Crystal & Space group & Method & Resistivity at 300 K [μΩ cm] \\
\hline
NbCr2MoP2Se2 & Pmc21 & ML-PBEsol & 113 \\
YZr2Zn3 & P-3m1 & ML-PBEsol & 76 \\
SrV2B6 & P3 & ML-r2SCAN & 28.5 \\
Mn7Ge2Se11 & Cmmm & ML-PBEsol with spin–orbit coupling & 87 \\